Machine-learning estimates for known or invented materials (not first-principles results):

With ML-HSE06 + spin-orbit coupling, we obtain for In0.375Ga0.625As0.875Sb0.125/Cd0.625Mg0.375S on GaAs(001) (remark: this method failed a lab check) a band offset VBM(In0.375Ga0.625As0.875Sb0.125) − VBM(Cd0.625Mg0.375S) of 2.06 eV.
With ML-HSE06 + spin-orbit coupling, we obtain for InP/In0.1875Al0.8125Sb on GaAs0.0625Sb0.9375(001) (remark: this method failed a lab check) a band offset VBM(InP) − VBM(In0.1875Al0.8125Sb) of -0.65 eV.
With ML-HSE06 + spin-orbit coupling, we obtain for In0.875Ga0.125As/aluminum phosphide on a (001) In0.125Al0.875As substrate (remark: this method failed a lab check) a band offset VBM(In0.875Ga0.125As) − VBM(AlP) of 1.04 eV.
Calculations on Al0.125Ga0.875As/Al0.25Ga0.75As0.375Sb0.625 on a (001) InP substrate with ML-HSE06 + spin-orbit coupling (remark: this method failed a lab check) yield a band offset VBM(Al0.125Ga0.875As) − VBM(Al0.25Ga0.75As0.375Sb0.625) of -0.31 eV.
Calculations on AlAs0.75P0.25/AlAs0.6875P0.0625Sb0.25 on a (001) GaAs substrate with ML-HSE06 + spin-orbit coupling (remark: this method failed a lab check) yield a band offset VBM(AlAs0.75P0.25) − VBM(AlAs0.6875P0.0625Sb0.25) of -0.60 eV.
Calculations on Al0.1875Ga0.8125As/germanium on a (001) GaAs substrate with ML-HSE06 + spin-orbit coupling (remark: this method failed a lab check) yield a band offset VBM(Al0.1875Ga0.8125As) − VBM(Ge) of -0.69 eV.
Calculations on Al0.1875Ga0.8125As/Al0.75Ga0.25As on a (001) InP substrate with ML-HSE06 + spin-orbit coupling (remark: this method failed a lab check) yield a band offset VBM(Al0.1875Ga0.8125As) − VBM(Al0.75Ga0.25As) of 0.33 eV.
Calculations on In0.125Al0.875As0.4375P0.5625/Al0.9375Ga0.0625As on InP(001) with ML-HSE06 + spin-orbit coupling (remark: this method failed a lab check) yield a band offset VBM(In0.125Al0.875As0.4375P0.5625) − VBM(Al0.9375Ga0.0625As) of -0.11 eV.
With ML-HSE06 + spin-orbit coupling, we obtain for Si0.09375Ge0.90625/zinc selenide on a (001) Ge substrate (remark: this method failed a lab check) a band offset VBM(Si0.09375Ge0.90625) − VBM(ZnSe) of 1.43 eV.
Calculations on Al0.1875Ga0.8125As/GaAs0.5625P0.4375 on a (001) GaP substrate with ML-HSE06 + spin-orbit coupling (remark: this method failed a lab check) yield a band offset VBM(Al0.1875Ga0.8125As) − VBM(GaAs0.5625P0.4375) of 0.16 eV.
With ML-HSE06 + spin-orbit coupling, we obtain for GaAs0.875P0.125/silicon on a (110) GaAs substrate (remark: this method failed a lab check) a band offset VBM(GaAs0.875P0.125) − VBM(Si) of 0.04 eV.
Calculations on Al0.75Ga0.25N/In0.0625Al0.3125Ga0.625N on a (0001) GaN substrate with ML-HSE06 + spin-orbit coupling (remark: this method failed a lab check) yield a band offset VBM(Al0.75Ga0.25N) − VBM(In0.0625Al0.3125Ga0.625N) of -0.28 eV.
With ML-HSE06 + spin-orbit coupling, we obtain for In0.25Al0.0625Ga0.6875N/In0.125Al0.375Ga0.5N on GaN(10−10) (remark: this method failed a lab check) a band offset VBM(In0.25Al0.0625Ga0.6875N) − VBM(In0.125Al0.375Ga0.5N) of 0.30 eV.
With ML-HSE06 + spin-orbit coupling, we obtain for In0.9375Al0.0625As0.5625P0.4375/In0.9375Al0.0625As on InAs0.4375P0.5625(110) (remark: this method failed a lab check) a band offset VBM(In0.9375Al0.0625As0.5625P0.4375) − VBM(In0.9375Al0.0625As) of -0.24 eV.
With ML-HSE06 + spin-orbit coupling, we obtain for In0.3125Ga0.6875As0.4375Sb0.5625/In0.5Al0.125Ga0.375Sb on a (001) InAs0.125Sb0.875 substrate (remark: this method failed a lab check) a band offset VBM(In0.3125Ga0.6875As0.4375Sb0.5625) − VBM(In0.5Al0.125Ga0.375Sb) of 0.11 eV.
Calculations on CdS0.25Te0.75/Hg0.3125Cd0.6875S0.5Se0.5 on a (001) CdTe substrate with ML-HSE06 + spin-orbit coupling (remark: this method failed a lab check) yield a band offset VBM(CdS0.25Te0.75) − VBM(Hg0.3125Cd0.6875S0.5Se0.5) of 0.25 eV.
With ML-HSE06 + spin-orbit coupling, we obtain for In0.5625Ga0.4375As/Al0.9375Ga0.0625P0.25Sb0.75 on a (001) GaAs substrate (remark: this method failed a lab check) a band offset VBM(In0.5625Ga0.4375As) − VBM(Al0.9375Ga0.0625P0.25Sb0.75) of -0.28 eV.
With ML-HSE06 + spin-orbit coupling, we obtain for GaP0.1875Sb0.8125/indium arsenide on a (001) AlAs0.5625Sb0.4375 substrate (remark: this method failed a lab check) a band offset VBM(GaP0.1875Sb0.8125) − VBM(InAs) of 0.46 eV.
Calculations on gallium phosphide/aluminum arsenide on a (110) Al0.5625Ga0.4375As substrate with ML-HSE06 + spin-orbit coupling (remark: this method failed a lab check) yield a band offset VBM(GaP) − VBM(AlAs) of 0.25 eV.
With ML-HSE06 + spin-orbit coupling, we obtain for Si0.09375Ge0.90625/AlAs0.4375P0.4375Sb0.125 on a (001) Ge substrate (remark: this method failed a lab check) a band offset VBM(Si0.09375Ge0.90625) − VBM(AlAs0.4375P0.4375Sb0.125) of 1.03 eV.
Calculations on GaAs/In0.125Al0.1875Ga0.6875As on In0.25Ga0.75As(001) with ML-HSE06 + spin-orbit coupling (remark: this method failed a lab check) yield a band offset VBM(GaAs) − VBM(In0.125Al0.1875Ga0.6875As) of 0.14 eV.
With ML-HSE06 + spin-orbit coupling, we obtain for In0.1875Al0.8125Sb/indium antimonide on a (110) CdTe substrate (remark: this method failed a lab check) a band offset VBM(In0.1875Al0.8125Sb) − VBM(InSb) of -0.29 eV.
Calculations on Hg0.4375Cd0.5625S0.8125Te0.1875/Hg0.3125Mg0.6875S0.9375Te0.0625 on a (001) InP substrate with ML-HSE06 + spin-orbit coupling (remark: this method failed a lab check) yield a band offset VBM(Hg0.4375Cd0.5625S0.8125Te0.1875) − VBM(Hg0.3125Mg0.6875S0.9375Te0.0625) of 0.58 eV.
With ML-HSE06 + spin-orbit coupling, we obtain for gallium arsenide/In0.5Ga0.5As0.75P0.25 on a (001) InP substrate (remark: this method failed a lab check) a band offset VBM(GaAs) − VBM(In0.5Ga0.5As0.75P0.25) of 0.23 eV.
Calculations on indium arsenide/In0.625Al0.3125Ga0.0625As on a (110) InAs substrate with ML-HSE06 + spin-orbit coupling (remark: this method failed a lab check) yield a band offset VBM(InAs) − VBM(In0.625Al0.3125Ga0.0625As) of 0.06 eV.
Calculations on Ge/Ge0.96875Si0.03125 on Si0.93Ge0.07(110) with ML-HSE06 + spin-orbit coupling (remark: this method failed a lab check) yield a band offset VBM(Ge) − VBM(Ge0.96875Si0.03125) of 0.04 eV.
Calculations on Al0.375Ga0.625As0.75P0.25/indium phosphide on a (110) GaP0.25Sb0.75 substrate with ML-HSE06 + spin-orbit coupling (remark: this method failed a lab check) yield a band offset VBM(Al0.375Ga0.625As0.75P0.25) − VBM(InP) of 0.36 eV.
Calculations on Si0.5Ge0.4375Sn0.0625/Si0.71875Ge0.28125 on a (001) GaAs0.75P0.25 substrate with ML-HSE06 + spin-orbit coupling (remark: this method failed a lab check) yield a band offset VBM(Si0.5Ge0.4375Sn0.0625) − VBM(Si0.71875Ge0.28125) of 0.20 eV.
Calculations on InAs0.8125Sb0.1875/Zn0.0625Cd0.9375Se on Cd0.6875Mg0.3125Se(001) with ML-HSE06 + spin-orbit coupling (remark: this method failed a lab check) yield a band offset VBM(InAs0.8125Sb0.1875) − VBM(Zn0.0625Cd0.9375Se) of 1.06 eV.
Calculations on In0.5Al0.5As0.5Sb0.5/In0.1875Al0.8125As0.125Sb0.875 on In0.5625Ga0.4375As(110) with ML-HSE06 + spin-orbit coupling (remark: this method failed a lab check) yield a band offset VBM(In0.5Al0.5As0.5Sb0.5) − VBM(In0.1875Al0.8125As0.125Sb0.875) of -0.19 eV.
Calculations on Al0.375Ga0.625As0.9375P0.0625/InAs0.875Sb0.125 on a (110) GaAs substrate with ML-HSE06 + spin-orbit coupling (remark: this method failed a lab check) yield a band offset VBM(Al0.375Ga0.625As0.9375P0.0625) − VBM(InAs0.875Sb0.125) of -0.85 eV.
With ML-HSE06 + spin-orbit coupling, we obtain for indium arsenide/In0.6875Ga0.3125As0.3125P0.6875 on a (110) GaSb substrate (remark: this method failed a lab check) a band offset VBM(InAs) − VBM(In0.6875Ga0.3125As0.3125P0.6875) of 0.05 eV.